These calculated values have been blurred a little, so none is exact

- HfO2 (Pca21), Mg_Hf–V_O pair: approximate hybrid DFT (HSE06) complex binding energy for (Mg_Hf-V_O) (q = 0) from Mg_Hf (q = -2) + V_O (q = +2) (positive if bound) 1.52 eV